tetragonal MgAl2GeN4 (I-42m), for T = 300 K; ML-r2SCAN; phonon thermal conductivity of the isotopically pure crystal: 104 W/(m·K)